According to ML-r2SCAN, monoclinic Al₂Sc₂GeO₈ (space group C2/m, no. 12) has a hole Fröhlich parameter α_h of 5.0. According to ML-r2SCAN, tetragonal Ga₂ZnGeN₄ (space group I4̄2m, no. 121) has a hole Fröhlich parameter α_h of 1.01. At the ML-r2SCAN level, tetragonal HgSb₂ (space group P4₁2₁2, no. 92) shows a hole Fröhlich parameter α_h of 0.143. According to ML-r²SCAN+rVV10 and r²SCAN, tetragonal AlInAg₂Te₄ (space group I4̄, no. 82) has a hole Fröhlich parameter α_h of 0.36.